Formula & Space group & System & Method & Result \\
\hline
manganese niobate & No. 12 & - & ML-r2SCAN+U & estimated VBM–CBM gap 2.55 eV \\
La$_{3}$Y$_{13}$O$_{24}$ & No. 5 & (22$\bar{1}$) slab & ML-r2SCAN meta-GGA & ionisation energy 5.23 eV \\